Read every value below as a machine-learned estimate of what the stated method would give, not as a calculation or measurement. Some random noise has been added.

Using ML-r2SCAN meta-GGA, we find that the segregation energy (final minus initial energy as the dopant leaves the semiconductor interior for the best interface site) for the Mo interstitial at the buried interface of lanthanum (fcc)-covered germanium(100) (remark: an idealized interface) is -2.5 eV.
The predicted interfacial work of separation for the rhodium(111)/silica(111) (α-cristobalite structure) stack with 0.71 ML of B between the layers (remark: not checked against measurements), using ML-r2SCAN meta-GGA, is 1.2 J/m².
The E_bind for neutral defects (energy released on pairing) for the complex formed by Hf replacing Si and Au replacing Si (Hf_Si–Au_Si) in zinc-blende Si₀.₅Ge₀.₅ (an ordered alloy), according to ML-HSE06 hybrid DFT, is 0.6 eV.
If ML-r2SCAN meta-GGA is used for P on the Si sublattice at the junction of lanthanum monogermanide and silicon(100) (remark: an idealized interface), the resulting interface segregation energy is -1.96 eV.
In the case of scandium monosilicide on SiGe(100) with interstitial Au at the interface (remark: an idealized interface), the interfacial segregation energy from ML-r2SCAN meta-GGA is -3.0 eV.
Modelling the Au_i defect at the interface that silicon(111) forms with Pd₂Ge (Fe2P type) (remark: an idealized interface) with ML-r2SCAN meta-GGA, one finds that the bulk-to-interface segregation energy is about -1.8 eV.
For Ga on Si's site next to N on Si's site in diamond cubic Si (Fd-3m), ML-HSE06 hybrid DFT gives the binding energy (positive if they attract) (between neutral defects) as 1.61 eV.
The ML-r2SCAN+rVV10 result for the interfacial work of separation of the molybdenum(110)/Sr-ended strontium hafnate (010) (orthorhombic perovskite type) junction incorporating a sheet density of 1.2e15 S atoms per cm² (remark: this method failed a lab check: a work of adhesion's change between two substrates) is 0.9 J/m².
Using ML-HSE06 hybrid DFT, we find that the binding energy Eb for neutral pair from neutral constituents (positive if bound) for the Na–vacancy pair (V_Ge–Na_Ge) in diamond-cubic Ge is 2.4 eV.
Method: ML-HSE06 hybrid DFT; property: pairing energy (energy cost of separating the pair) for neutral defects; structure: N on Si's site next to Ti on Si's site in diamond cubic Si (Fd-3m); value: about 2.1 eV.
We consider the platinum(111)/alumina(112̄0) (corundum structure) interface with 5.6 atoms/nm² of C (remark: this method failed a lab check: a work of adhesion's change between two substrates), for which the ML-r2SCAN+rVV10 relaxed separation energy per unit area is about 1.48 J/m².
